Machine-learning estimates, not calculations

Crystal & Symmetry & Case & Theory & Result \\
\hline
Nb & Im-3m & Ge hopping via vacancies, bcc, on Nb's site, paired with a vacancy of Nb & surrogate r2SCAN & hopping barrier for long-range diffusion 0.98 eV \\
wurtzite AlN & - & Mn_int in the +3 charge state & surrogate HSE06 & migration energy 2.04 eV \\
La2O3 & P-3m1 & P migration by the vacancy mechanism, hexagonal, on O's site, paired with a vacancy of O, charge -1 & ML-estimated HSE06 & hopping barrier for long-range diffusion 2.81 eV \\
Mo & Im-3m & Hf_Mo with a neighbouring V_Mo, bcc & ML-estimated r2SCAN & migration barrier 1.59 eV \\
4H-SiC & - & vacancy-assisted Nb on Si sites (with V_Si), q = 0 & estimated r2SCAN & migration energy 5.12 eV \\
Al2O3 & - & Re in interstitial configuration, q = 0, corundum & estimated HSE06 & kinetic barrier to long-range diffusion 2.22 eV \\
rutile GeO2 & - & In_Ge–V_Ge complex [-5] & surrogate r2SCAN & migration barrier 2.45 eV \\
GaN & - & Ga-site Ta with an adjacent Ga vacancy, q = -1, wurtzite & estimated r2SCAN & migration barrier 2.69 eV \\